Learned estimates of DFT results for materials that may not exist:

ML-r²SCAN+rVV10 predicts that amorphous Al<sub>2</sub>O<sub>3</sub>-SiO<sub>2</sub>-La<sub>2</sub>O<sub>3</sub> (molar ratio 44.7:37.4:17.9) (remark: a learned potential made the glass) has an elastic modulus of 99 GPa.

ML-r²SCAN with HSE06 band edges predicts that a ZrRh<sub>3</sub>/diamond(111) Schottky junction (remark: this method failed a lab check) has a Schottky barrier Φ<sub>n</sub> of 4.19 eV.

ML-r2SCAN predicts that Hf solute in Pd at 750 K has an intergranular segregation free energy of 0.00 eV.

ML-r²SCAN+rVV10 gives TaCl<sub>4</sub> in C2/m, no. 12 (remark: without LO-TO splitting) a highest phonon wavenumber at q = 0 (without LO–TO splitting) of 388 cm⁻¹.

ML-r2SCAN predicts that Ni3Ga2Al2 in I4/mmm has a predicted band gap E<sub>g</sub> of 0.00 eV.

ML-r²SCAN, quasi-harmonic to first order gives CaMg<sub>3</sub>NbPd<sub>6</sub> in Pmmm, no. 47 a mean linear thermal expansion coefficient at 300 K from r2SCAN of 14.3 ppm/K.

ML-r²SCAN on a learned potential's paths predicts that Ge<sub>i</sub> migration in Ba<sub>2</sub>MgPt<sub>4</sub>Ge<sub>4</sub> in Cmcm, no. 63 (path: the easiest) has a diffusion barrier of 0.45 eV.

ML-r2SCAN predicts that amorphous Sn68Mg16Zn13Ni3 oxide (remark: a learned potential made the glass) has a dielectric constant κ (static) of 14.1.

ML-r²SCAN+D3 predicts that amorphous Se<sub>37</sub>Sb<sub>34</sub>Ge<sub>29</sub> (remark: a learned potential made the glass) has a formation energy of -0.05 eV atom⁻¹.

ML-r²SCAN+rVV10 with HSE06 band edges gives Ga(010) on CaO(001) (rock salt structure) a Schottky barrier Φ<sub>n</sub> of 2.86 eV.

ML-r²SCANh predicts that MgP<sub>2</sub>O<sub>6</sub> in C2/c, no. 15 has a high-frequency dielectric constant of 2.44.

ML-r²SCAN+U, with HSE06's ε∞ gives KNaUF<sub>6</sub> in P-3, no. 147 a static relative permittivity of 8.3.

ML-r2SCAN predicts that Rb<sub>4</sub>TiO<sub>4</sub>(10-1) in P-1, no. 2 has an ionization potential (IP) of 2.89 eV.

ML-r2SCAN predicts that YRh<sub>2</sub>C<sub>2</sub> in P-1, no. 2 has a compression modulus of 174 GPa.

ML-r2SCAN predicts that Zr<sub>3</sub>Zn<sub>3</sub>C in Fd-3m, no. 227 has a free-carrier plasma frequency of 1.75 eV.

ML-r²SCAN+rVV10 gives amorphous PbO-WO<sub>3</sub>-Ga<sub>2</sub>O<sub>3</sub> (molar ratio 50.6:37.1:12.4) (remark: a learned potential made the glass) a density ρ of 7.04 g/cm^3.